PaSc3Pd12 (Im-3m) | ML-r2SCAN | ΔEf: -0.89 eV atom⁻¹
Sc9VAs3SeS6 (#15) | ML-r2SCAN | ΔEf: -1.90 eV atom⁻¹